ML-r2SCANh predicts that CeZr$_6$S$_{14}$ in Amm2, No. 38 has a clamped-ion dielectric permittivity ε(∞) of 8.7.
ML-r2SCAN+rVV10 with HSE06 band edges gives the interface between Cr(110) and MgWO$_4$(010) (wolframite structure) a Schottky barrier Φ$_n$ of 0.54 eV.
ML-HSE predicts that a $\mathrm{N_{O}}$ center in GeMn$_3$O$_8$ in P2$_1$/c, No. 14 (remark: further charges may be stable) has a (0/1-) thermodynamic transition level above the valence band edge of 1.84 eV.
ML-r2SCAN+rVV10 gives the CoSi$_2$(111)/single-layer PdS$_2$ junction an unrelaxed separation energy per unit area of 1.14 J m⁻².